| Crystal | Symmetry | Functional | Result |
|---|---|---|---|
| RbReO4 (rubidium perrhenate) | #14 | ML-r2SCAN + spin-orbit coupling | conduction band spin splitting parameter αc 0.000 eV Å |
| V2TiPd | #225 | ML-DFT (r2SCAN) | density of states at the Fermi level with spin-orbit coupling 0.63 per eV per atom |